Estimated by a model fitted to DFT

Compound	Functional	Remark	Work of separation [J/m²]
monoclinic Nb2Se3 (10-1)/cubic CuBr (110)	ML-predicted r2SCAN+rVV10	this method failed a lab check: work of separation	0.29
I4/mmm Pa(101) on P4/nmm TaMoN(001)	ML-predicted r2SCAN+rVV10	-	3.52